Surrogate-model predictions

crystal; theory; remark; W_sep [J m⁻²]
Fm-3m Ag(111) on Cmcm CaTi2O4(001); ML-r2SCAN+rVV10; -; 1.48
MgAu(111)/GaAs(111)B stack; ML-r2SCAN+rVV10; this method failed a lab check: work of separation; 1.6
MoB2(10-14)/Ti2GaN(0001) stack; ML-r2SCAN+rVV10; -; 5.11
hexagonal CdS(10-10)/KYS2(0001) stack; ML-r2SCAN+rVV10; -; 0.36
Im-3m Mo(110) on P63/mmc Hf3Al3C5(0001); ML-r2SCAN+rVV10; -; 3.59
TiAlN2(001) [rock salt (100)]/Nb5B6(010) stack; ML-r2SCAN+rVV10; -; 3.09
VIr3(110)/ZrRh3(100) stack; ML-r2SCAN+rVV10; -; 5.51
V3Sn(111)/NdMg2(111) stack; ML-r2SCAN+rVV10; -; 2.86
Zr3AlN(001)/Ag2SO4(111) stack; ML-r2SCAN+rVV10; this method failed a lab check: work of separation; 2.39
Ti5Al2C3(0001)/BAsO4(100) stack; ML-r2SCAN+rVV10; this method failed a lab check: work of separation; 4.04
LaNi2(110)/TiAl(101) stack; ML-r2SCAN+rVV10; -; 3.15
CaZn2P2(10-11)/NaCl(100) stack; ML-r2SCAN+rVV10; -; 0.49
NaI(100)/SrZn2P2(10-11) stack; ML-r2SCAN+rVV10; -; 0.28
YGa2(0001)/cubic GeTe(111) stack; ML-r2SCAN+rVV10; this method failed a lab check: work of separation; 2.01
YbHg(100)/ZrB12(100) stack; ML-r2SCAN+rVV10; -; 2.99
R-3m Sb(0001) on Pm-3m NdZn(110); ML-r2SCAN+rVV10; -; 1.38